Estimates, from a fitted model

Columns: ML-estimated total thermal conductivity [W/(m K)]; ML-estimated Debye temperature [K]; ML-estimated bulk modulus [GPa]; ML-estimated volume per atom [Å³]
AgIn0.15Ga0.85Se2 (I-42d) is 0.72, 195, 51, 24.8
GeTeSe (P-1) is 1.85, 162, 19.5, 29.7
SrFPbRhS3 is 1.00, 230, 50, 20.9
Zr0.9Y0.1O1.926 (zirconium yttrium oxide) is 2.93, 550, 183, 11.64
ZnHgSi2P4 is 7.1, 380, 91, 19.86
Yb(PtSi)2 is 20.6, 226, 158, 16.82
Zn0.951Cu0.0141Se0.2S0.8 is 6.5, 321, 74, 20.3
BaSrMgP2 (barium strontium magnesium phosphide) is 1.50, 293, 43.7, 28.2
Na2YLuF8 (sodium yttrium lutetium fluoride) is 3.42, 369, 76, 12.66
As3Ru is 9.7, 388, 134, 18.08
Sr2.958Ni0.003Ga0.0198In0.0792Al1.94Si3O12 is 3.90, 670, 152, 11.29
Lu6CoPd2 intermetallic is 2.48, 175, 75, 22.9
KLu(MoS4)2 is 1.68, 192, 21.9, 25.2
TaOsGe is 6.0, 269, 242, 15.40
InB3As3P is 30.9, 480, 114, 16.01
MgSiNi3 is 17.4, 367, 149, 12.37